(001) Ag2Ge2RuS5 surface (P21, #4) by ML-r²SCAN+rVV10 -> ionization energy 5.18 eV